Estimated by a model fitted to DFT

silicon, Au at a Si site beside Al substituting for Si / ML-predicted HSE06 / energy gain upon Al_Si(-1) + Au_Si(+1) + h⁺ → Al_Si–Au_Si(+1) 1.27 eV
AlAs (F-43m), Sn in interstitial configuration with charge +2, zinc-blende / estimated r2SCAN / migration barrier 1.57 eV